Machine-learning estimates, not calculations

compound  system  method  migration barrier [eV]
cuprite Cu2O  diffusion of interstitial Mo, net charge +4  estimated r²SCAN  1.07
wurtzite BeO  diffusion of interstitial P, net charge +5  estimated r²SCAN  3.66